Estimated by a model fitted to DFT

LaMg3 (111)/TaAs2 (20-1) | ML-r2SCAN+rVV10 | work of separation 2.4 J/m2